{"compound": "triclinic LaNb₂V₂B₂ClO₁₂(001)", "space_group": "P1̄", "system": "from the bulk band edges", "method": "ML-DFT-HSE06", "ionization potential [eV]": 6.7}
{"compound": "Dy2ThGa4", "space_group": "Immm", "system": "(001) surface", "method": "ML-RPBE", "adsorption energy of OH by RPBE [eV]": -1.4}
{"compound": "ZrO₂ covered by CdZr", "method": "ML-DFT-r2SCAN", "remark": "a learned potential made the glass", "unrelaxed work of separation [J/m²]": 2.2}
{"compound": "AgPb on amorphous HfO2", "method": "ML-DFT-r2SCAN", "remark": "a learned potential made the glass", "unrelaxed work of separation [J/m²]": 0.3}